Machine-learning estimates, not calculations

Crystal	Case	Method	Result
α-gallium mononitride	nickel interstitial next to arsenic at the gallium position	estimated HSE06	E$_{b}$ (Fermi level in the middle of the gap, positive = bound) -0.05 eV
m-hafnium(IV) oxide	carbon interstitial next to tantalum at the hafnium position	estimated HSE06	E$_{b}$ (Ta$_\text{Hf}^{•}$ + C$_\text{i}^{••}$ ⇌ (Ta$_\text{Hf}$–C$_\text{i}$)$^{•••}$, positive = bound) -0.08 eV
4H-carborundum	oxygen at the carbon position next to bismuth at the silicon position	surrogate HSE06	E$_{b}$ (Bi$_\text{Si}^{•}$ + O$_\text{C}^{×}$ ⇌ (Bi$_\text{Si}$–O$_\text{C}$)$^{•}$, positive = bound) 2.36 eV